Estimates, from a fitted model

Columns: ML-estimated average volume per atom [Å³/atom]; ML-estimated enthalpy of formation ΔH_f [eV per atom]
KUSb₅O₁₁F, 16.99 -2.01
UVAgS₆, 20.6 -0.95
Rb₂PoI₆, 44.5 -0.89
K₂U₂H₄Ir₄O₁₅, 12.26 -1.75
ThRu₂Ge₂, 18.00 -0.72
Cs₂O₈ThV₂, 18.82 -2.87
In14H10O6Th, 17.05 -0.58
Fm3̄m Ar₀.₄Po₀.₆, 34.4 -0.07
S2UY6, 26.5 -0.94
InTh₃ErPd₈Pb₃, 20.7 -0.78
Cmc2₁ Am₈Te₁₃CrCl, 30.2 -1.40
NaUTi₄S₂O₁₄, 13.58 -2.73
FePa₂HPb₂O₉, 13.33 -2.46
K₃U₂P₅S₁₈, 25.7 -0.94
ThHo₁₂, 31.2 -0.07
K₂UCrBr₂O₁₂, 16.45 -1.39
Rb₁₀Pu₃Sb₁₀O₃₆, 16.43 -2.13
UMg, 24.5 0.07
Rb₂ThPt₃S₆, 25.1 -1.13
K₂PuBr₄, 35.1 -2.03
Th₂InGe₂, 24.9 -0.74
K4U3HgO12, 16.46 -2.75
U₅Si₅B₄, 15.64 -0.55
C2/c Rb₃LiTh₂O₆, 18.12 -2.89